compound & space group & case & method & remark & result \\
\hline
Ga3Ag on amorphous HfSiO4 & - & - & ML-r2SCAN & a learned potential made the glass & unrelaxed W$_{sep}$ 0.3 J/m² \\
Rb$_2$NaGdCl$_6$ (110) & Fm-3m & - & ML-r2SCAN & - & surface energy 0.2 J/m² \\
ML SnO contacted by Mg (10-10) & - & - & ML-r2SCAN+rVV10 & - & unrelaxed work of adhesion 0.4 J/m² \\
Nb$_3$SiC (010) & Cmcm & - & ML-r2SCAN & - & surface energy 2.6 J/m² \\
Cmc2$_1$ Rb$_2$Se$_3$ (010)/F-43m GaP (100) junction & - & - & ML-r2SCAN+rVV10 & this method failed a lab check & interface separation energy 0.6 J/m² \\
amorphous Si2Tb2O7 on monolayer MoTe2 & - & - & ML-r2SCAN with hybrid band edges & a learned potential made the glass; this method failed a lab check; 4f levels left out & conduction band lineup (Si$_2$Tb$_2$O$_7$ measured from MoTe$_2$) 2.4 eV \\
Hf$_4$CAs$_3$ (20-21) & P6$_3$/mmc & - & ML-r2SCAN & - & surface energy 1.6 J/m² \\
AlAs/In0.75Al0.25P on InP(001) & - & - & ML-HSE06+SOC & this method failed a lab check & conduction band lineup (In$_{0.75}$Al$_{0.25}$P measured from AlAs) 0.0 eV \\
Nd$_3$PO$_7$ & Cmcm & - & ML-r2SCAN & - & electronic dielectric permittivity ε$_{el}$ (r2SCAN meta-GGA) 4.1 \\
Ti$_{0.63}$N$_{0.37}$ glass & - & - & ML-r2SCAN & a learned potential made the glass & formation energy per atom -1.2 eV atom⁻¹ \\
Si$_{0.06}$As$_{0.46}$Te$_{0.48}$ glass & - & - & ML-r2SCAN+rVV10 & a learned potential made the glass & formation energy per atom 0.1 eV atom⁻¹ \\
sodium chromate(VI) & Pnma & - & ML-r2SCAN & - & bulk modulus K 40 GPa \\
K3GeF3S2 & I4cm & - & ML-HSEsol & - & formation energy from the elements -2.0 eV atom⁻¹ \\
copper indium disulfide & I-42d & point defect $\mathrm{Cu_{i}}$, at the chemical potential limit most favorable to the defect & ML-r2SCAN+rVV10 with HSE06 band edges & further charges may be stable & formation energy for E$_F$ in the middle of the band gap 1.2 eV \\
Ir (111)/InTaO$_4$ (010) interface & - & - & ML-r2SCAN+rVV10 with HSE06 band edges & - & electron barrier height 2.0 eV \\
monolayer MoS2 on In(001) & - & - & ML-r2SCAN+rVV10 & - & unrelaxed work of adhesion 0.4 J/m² \\